- beta-MgH2 in Pa-3, O-for-H substitution: an ML model of the study of a defect (r2SCAN, against HSE06's band edges) (remark: further charges may be stable) ΔE_f of the defect at midgap under optimal growth conditions for its formation 1.5 eV
- Ag5 Ge1 Sn1 in P4/mmm: ML-PBEsol+SOC ρ(300 K) 10 μΩ cm